Estimates, from a fitted model

Columns: ML-estimated direct bandgap [eV]; ML-estimated shear modulus [GPa]
NaTi<sub>2</sub>(PO<sub>4</sub>)<sub>3</sub> | 4.05 50
K<sub>2</sub>AgBi(IBr<sub>2</sub>)<sub>2</sub> | 2.52 7.8
Cd2Os1.5V0.5O7 | 1.12 48.0